# Neural-network predictions for possibly hypothetical materials (not first-principles results)

compound, symmetry, functional, predicted lowest direct bandgap [eV]
Ba3FeUO7, No. 63, ML-DFT-HSE06, 2.39
InTeI, No. 62, ML-r2SCAN+D4, 1.90
Li2Mg27Be8Sn2O40, No. 1, ML-DFT-HSE06, 5.84
Y2Ag2Se3S, No. 8, ML-r2SCANh, 2.13